Values estimated by a neural network (not first-principles results).

Calculations on a vacant Zn site in Zn2HfO4 [P4_122] (in the growth that favours it most) with ML-r2SCAN with HSE06 band edges (remark: further charges may be stable) yield a formation energy with Fermi level in mid gap of 1.61 eV.

Calculations on Na2HgSnTe4 [I-42m] with ML-HSEsol yield an electronic permittivity of 8.4.

With ML-DFT (r2SCAN), we obtain for Mg2PtO4 [Cm] a shear modulus of 68 GPa.

With ML-DFT (r2SCAN), we obtain for La2SiO5 [C2] (remark: without LO-TO splitting) a top optical phonon of 954 cm⁻¹.

With ML-r2SCAN+rVV10, we obtain for Pd(111)/SnO2-ended BaSnO3(001) (cubic perovskite type) (remark: this method failed a lab check) a work of separation of 1.77 J/m².

With ML-DFT (r2SCAN), we obtain for NbPt2 on ZnO(000-1) an interface energy of 0.85 J/m².

With ML-r2SCANh, we obtain for HfTa3SiB3O16 [P-4m2] a static permittivity of 14.4.

With ML-DFT (r2SCAN), we obtain for BaPr2Al2NiGe2O12 [R3] a mean lattice thermal conductivity with one isotope of each element at 300 K by the Boltzmann equation in r2SCAN of 4.3 W/(m K).

Calculations on Ag2CuGaSe4 [I-4] with ML-DFT-PBEsol yield an estimated band gap of 0.00 eV.

With ML-r2SCAN+rVV10, we obtain for Mg4ZnTe3Se8O3 [Pm] a mean lattice thermal conductivity with one isotope of each element at 300 K by the Boltzmann equation in r2SCAN of 2.06 W/(m K).

Calculations on the (10-1) surface plane of La8LuY7SbAsSe12Te8Br2 [P1] with ML-DFT (r2SCAN) yield a surface energy of 0.52 J/m².

Calculations on the (10-14) surface plane of Au12HgSn6 [R-3] with an ML model of the study of adsorption in HSE06+D4 (starting from r2SCAN's structures) yield an adsorption energy of O by HSE06+D4 of 1.37 eV.